Estimates for ideal, clean interfaces

film of cubic Ag(100) on tetragonal Cu2CdSiTe4(001)
functional: estimated r2SCAN+rVV10
remark: this method failed a lab check: work of separation
ideal work of separation: 0.9 J/m²

film of orthorhombic TaB(111) on hexagonal La10Si8O3(10-10)
functional: estimated r2SCAN+rVV10
ideal work of separation: 2.7 J/m²

film of orthorhombic NiGe(101) on rhombohedral Bi3Se4(0001)
functional: estimated r2SCAN+rVV10
ideal work of separation: 1.4 J/m²

film of W(100) (Pm-3n) on tetragonal Hf3Ge2(100)
functional: estimated r2SCAN+rVV10
ideal work of separation: 4.8 J/m²

film of hexagonal MoP(10-10) on hexagonal YCu5(10-10)
functional: estimated r2SCAN+rVV10
ideal work of separation: 3.3 J/m²

film of tetragonal SrWO4(112) on orthorhombic BaCl2(001)
functional: estimated r2SCAN+rVV10
ideal work of separation: 0.8 J/m²

film of tetragonal Mo5Si3(101) on cubic NbIr3(111)
functional: estimated r2SCAN+rVV10
ideal work of separation: 4.9 J/m²

R-3m LiPb(11-20) on Pnma NdBO3(101)
functional: estimated r2SCAN+rVV10
remark: this method failed a lab check: work of separation
ideal work of separation: 0.9 J/m²

film of tetragonal LaOF(101) on cubic Rb2PtCl6(110)
functional: estimated r2SCAN+rVV10
ideal work of separation: 0.3 J/m²

Ti(0001)/baddeleyite-type HfO2(001) interface
functional: estimated r2SCAN+rVV10
remark: this method failed a lab check: a work of adhesion's change between two substrates
ideal work of separation: 3 J/m²

R3m Ga3PO7(11-20) on P-3m1 BaMg2Bi2(10-11)
functional: estimated r2SCAN+rVV10
ideal work of separation: 2 J/m²

film of tetragonal CuMnAs(001) on orthorhombic ZrGe(110)
functional: estimated r2SCAN+rVV10
ideal work of separation: 2.8 J/m²